Machine-learned estimates follow: all values approximate what the named method would give, and none is a calculation or measurement. Some random noise has been added.

What does ML-predicted HSE06 give for the pair stabilization energy (energy saved by combining two neutral defects into a neutral complex) of interstitial Pt and the Fe-on-Ge substitution on neighbouring sites in SiGe, ordered as zinc blende (the real alloy is random)? 1.4 eV.
Based on ML-predicted r2SCAN, the work of separation after relaxation for the TiN(001)/FeB-type HfSi(111) interface with Cl at 11.4 atoms per nm² (remark: not checked against measurements) is estimated at about 0.5 J/m2.
With ML-predicted r2SCAN, the segregation energy (negative when the best interface site is more stable than a site inside the semiconductor) for interstitial Mn at the buried interface of Ru-covered Si(110) (remark: an idealized interface) is -3.16 eV.
For the Sc_i defect at the Si(111) face beneath a layer of Y3Ge5 (remark: an idealized interface), we find the ML-predicted r2SCAN interface segregation energy (referenced to the dopant inside the semiconductor, negative if the best interface site attracts it) to be -0.5 eV.
The entry for the C_Si substitutional defect sitting between the VGe2 film and the Si(111) surface (remark: an idealized interface) records the ML-predicted r2SCAN segregation energy (energy change on moving the dopant from inside the semiconductor to its most stable interface site) as -0.9 eV.
Density functional theory with ML-predicted r2SCAN+rVV10 puts the interfacial work of separation for Tl(0001) on TiC(001) (rock salt structure) with 13.4 atoms of Cl per square nanometre where the two meet (remark: this method has passed no lab check, and failed one on pairs that react) at about 0.3 J/m2.
The pair binding strength (energy by which the neutral pair lies below its separate neutral constituents) that ML-predicted HSE06 assigns to a single Ti atom replacing Si in the first coordination shell of the S-on-Si substitution in silicon is 2.00 eV.
Within the ML-predicted HSE06 approximation, the interstitial trapping energy (energy before capture minus energy after, neutral charge states throughout) for a monovacancy with four Sn substituted in its first shell in Si after capturing a single Al interstitial takes the value about 2.48 eV.
Within the ML-predicted HSE06 approximation, the pair stabilization energy (energy saved by combining two neutral defects into a neutral complex) for the nearest-neighbour pair of substitutional W on the Ge site and the Zn_i defect in Ge (Fd-3m) takes the value about 1.6 eV.
The best-site segregation energy for a single O interstitial in the interfacial region of Ti/SiGe(001) (remark: an idealized interface), according to ML-predicted r2SCAN, is -2.1 eV.
The predicted binding energy (separated minus paired, all defects neutral) for the Cl interstitial next to Mn substituting for Si in Si (Fd-3m), using ML-predicted HSE06, is about 0.63 eV.
The solute segregation energy (energy with the dopant at its preferred interface site less that with it in the semiconductor) obtained with ML-predicted r2SCAN for Hf5Ge3 (Mn5Si3 type) on Si(111) with a single F interstitial at the interface (remark: an idealized interface) is -2.11 eV.
Density functional theory with ML-predicted r2SCAN+rVV10 puts the relaxed work of separation (cost per unit area of detaching the film, with the impurity on the more favourable face) for a layer of RuAl(110) on a substrate of Re-ended ReB2(0001) (rhenium diboride structure) with Cl at 2.9 atoms per nm² sandwiched between them (remark: this method has passed no lab check, and failed one on pairs that react) at 2.0 J/m2.
The ML-predicted r2SCAN functional places the bulk-to-interface segregation energy for an interface between LaGa2 and Si(001) containing one Al atom in place of a host Si atom (remark: an idealized interface) at -1.4 eV.
Checked the ML-predicted r2SCAN best-site segregation energy for interstitial Hf at the interface of Ni on SiGe(110) (remark: an idealized interface) and got about -3.4 eV.
